Ti<sub>5</sub>Si<sub>3</sub>(10-10) [P6<sub>3</sub>/mcm]/Bi<sub>2</sub>Te<sub>3</sub>(0001) [R-3m] Schottky contact; ML-r2SCAN+rVV10 with HSE06 band edges (remark: this method failed a lab check); electron barrier -0.6 eV
TlMoO<sub>4</sub> in P-3m1, #164, (01-14) facet, from the bulk band edges; ML-HSE06; ionization energy 8.0 eV
TiC(100)/WSe<sub>2</sub> monolayer junction; ML-r2SCAN+rVV10 with HSE06 band edges (remark: this method failed a lab check); electron barrier 1.0 eV
InZnSnF<sub>6</sub> in P3m1, #156; ML-r2SCAN+U+rVV10; bulk modulus 38 GPa